compound; symmetry; theory; bulk modulus [GPa]
Gd3AsS3; Pnma; ML-r2SCAN; 73